# Estimates from a network trained on simulations for possibly hypothetical materials (not first-principles results)

amorphous SiO2/HfO2 interface modified by an oxide layer of 50 at.% Sr and 50 at.% Eu on a cation basis by ML-r2SCAN (remark: a learned potential made the glass; this method failed a lab check; the HfO2 is largely crystalline) → ΔVt -0.830 V
SiO2/HfO2 (amorphous, oxide dipole layer with Sn/Nb = 50/50, Sn + Nb dose: 10.9×10¹⁴ atoms/cm²) by ML-r2SCAN (remark: a learned potential made the glass; this method failed a lab check; the HfO2 is largely crystalline) → ΔVt -0.166 V
amorphous SiO2/HfO2 interface modified by an oxide layer of 75 at.% Sn and 25 at.% Li on a cation basis by ML-r2SCAN (remark: a learned potential made the glass; this method failed a lab check; the HfO2 is largely crystalline) → ΔVt -0.269 V
amorphous SiO2/HfO2 interface modified by an oxide layer of 75 at.% Mg and 25 at.% P on a cation basis by ML-r2SCAN (remark: a learned potential made the glass; this method failed a lab check; the HfO2 is largely crystalline) → ΔVt -0.314 V
amorphous SiO2/HfO2 with an oxide layer of 75% Th and 25% Ce by ML-r2SCAN (remark: a learned potential made the glass; this method failed a lab check; the HfO2 is largely crystalline) → ΔVt -0.440 V
amorphous SiO2/HfO2 with an oxide layer of 50% Dy and 50% Li by ML-r2SCAN (remark: a learned potential made the glass; this method failed a lab check; the HfO2 is largely crystalline) → ΔVt -0.677 V
amorphous SiO2/HfO2 interface modified by an oxide layer of 50 at.% P and 50 at.% Y on a cation basis by ML-r2SCAN (remark: a learned potential made the glass; this method failed a lab check; the HfO2 is largely crystalline) → ΔVt -0.332 V
amorphous SiO2/HfO2 interface modified by an oxide layer of 50 at.% C and 50 at.% In on a cation basis by ML-r2SCAN (remark: a learned potential made the glass; this method failed a lab check; the HfO2 is largely crystalline) → ΔVt -0.242 V
amorphous SiO2/HfO2 interface modified by an oxide layer of 50 at.% Ta and 50 at.% Tl on a cation basis by ML-r2SCAN (remark: a learned potential made the glass; this method failed a lab check; the HfO2 is largely crystalline) → ΔVt -0.667 V
amorphous SiO2/HfO2 interface modified by an oxide layer of 75 at.% Be and 25 at.% B on a cation basis by ML-r2SCAN (remark: a learned potential made the glass; this method failed a lab check; the HfO2 is largely crystalline) → ΔVt 0.077 V
amorphous SiO2/HfO2 interface modified by an oxide layer of 75 at.% Lu and 25 at.% Te on a cation basis by ML-r2SCAN (remark: a learned potential made the glass; this method failed a lab check; the HfO2 is largely crystalline) → ΔVt -0.321 V
amorphous SiO2/HfO2 interface modified by an oxide layer of 50 at.% Ga and 50 at.% Yb on a cation basis by ML-r2SCAN (remark: a learned potential made the glass; this method failed a lab check; the HfO2 is largely crystalline) → ΔVt -0.069 V
amorphous SiO2/HfO2 interface modified by an oxide layer of 75 at.% Ta and 25 at.% B on a cation basis by ML-r2SCAN (remark: a learned potential made the glass; this method failed a lab check; the HfO2 is largely crystalline) → ΔVt -0.211 V
amorphous SiO2/HfO2 with an oxide layer of 75% Ga and 25% Gd by ML-r2SCAN (remark: a learned potential made the glass; this method failed a lab check; the HfO2 is largely crystalline) → ΔVt -0.056 V
amorphous SiO2/HfO2 interface modified by an oxide layer of 75 at.% Gd and 25 at.% U on a cation basis by ML-r2SCAN (remark: a learned potential made the glass; this method failed a lab check; the HfO2 is largely crystalline) → ΔVt -0.306 V
amorphous SiO2/HfO2 interface modified by an oxide layer of 75 at.% Na and 25 at.% Mg on a cation basis by ML-r2SCAN (remark: a learned potential made the glass; this method failed a lab check; the HfO2 is largely crystalline) → ΔVt -1.325 V
amorphous SiO2/HfO2 interface modified by an oxide layer of 75 at.% La and 25 at.% Pb on a cation basis by ML-r2SCAN (remark: a learned potential made the glass; this method failed a lab check; the HfO2 is largely crystalline) → ΔVt -0.739 V
amorphous SiO2/HfO2 interface modified by an oxide layer of 75 at.% Sc and 25 at.% Y on a cation basis by ML-r2SCAN (remark: a learned potential made the glass; this method failed a lab check; the HfO2 is largely crystalline) → ΔVt -0.188 V
amorphous SiO2/HfO2 with an oxide layer of 75% Mo and 25% Sn by ML-r2SCAN (remark: a learned potential made the glass; this method failed a lab check; the HfO2 is largely crystalline) → ΔVt -0.230 V
amorphous SiO2/HfO2 interface modified by an oxide layer of 50 at.% Ca and 50 at.% Pr on a cation basis by ML-r2SCAN (remark: a learned potential made the glass; this method failed a lab check; the HfO2 is largely crystalline) → ΔVt -0.777 V
a-SiO2/rubidium oxide/a-HfO2 heterostructure by ML-r2SCAN (remark: a learned potential made the glass; this method failed a lab check; the HfO2 is largely crystalline) → ΔVt -2.192 V
amorphous SiO2/HfO2 with an oxide layer of 75% P and 25% Tm by ML-r2SCAN (remark: a learned potential made the glass; this method failed a lab check; the HfO2 is largely crystalline) → ΔVt -0.380 V
amorphous SiO2/HfO2 with an oxide layer of 75% Ho and 25% Nb by ML-r2SCAN (remark: a learned potential made the glass; this method failed a lab check; the HfO2 is largely crystalline) → ΔVt -0.228 V
amorphous SiO2/HfO2 interface modified by an oxide layer of 50 at.% Be and 50 at.% Gd on a cation basis by ML-r2SCAN (remark: a learned potential made the glass; this method failed a lab check; the HfO2 is largely crystalline) → ΔVt -0.230 V
amorphous SiO2/HfO2 interface modified by an oxide layer of 75 at.% Mg and 25 at.% B on a cation basis by ML-r2SCAN (remark: a learned potential made the glass; this method failed a lab check; the HfO2 is largely crystalline) → ΔVt -0.288 V
SiO2/HfO2 (amorphous, oxide dipole layer with Li/Ta = 50/50, Li + Ta dose: 3.6×10¹⁴ atoms/cm²) by ML-r2SCAN (remark: a learned potential made the glass; this method failed a lab check; the HfO2 is largely crystalline) → ΔVt -0.634 V
amorphous SiO2/HfO2 interface modified by an oxide layer of 75 at.% Pb and 25 at.% La on a cation basis by ML-r2SCAN (remark: a learned potential made the glass; this method failed a lab check; the HfO2 is largely crystalline) → ΔVt -0.849 V
amorphous SiO2/HfO2 with an oxide layer of 50% Ho and 50% Po by ML-r2SCAN (remark: a learned potential made the glass; this method failed a lab check; the HfO2 is largely crystalline) → ΔVt -0.711 V
amorphous SiO2/HfO2 interface modified by an oxide layer of 50 at.% Lu and 50 at.% Mg on a cation basis by ML-r2SCAN (remark: a learned potential made the glass; this method failed a lab check; the HfO2 is largely crystalline) → ΔVt -0.292 V
amorphous SiO2/HfO2 with an oxide layer of 75% In and 25% Dy by ML-r2SCAN (remark: a learned potential made the glass; this method failed a lab check; the HfO2 is largely crystalline) → ΔVt -0.197 V
amorphous SiO2/HfO2 interface modified by an oxide layer of 75 at.% Y and 25 at.% Zn on a cation basis by ML-r2SCAN (remark: a learned potential made the glass; this method failed a lab check; the HfO2 is largely crystalline) → ΔVt -0.395 V
amorphous SiO2/HfO2 interface modified by an oxide layer of 50 at.% Al and 50 at.% Ta on a cation basis by ML-r2SCAN (remark: a learned potential made the glass; this method failed a lab check; the HfO2 is largely crystalline) → ΔVt 0.065 V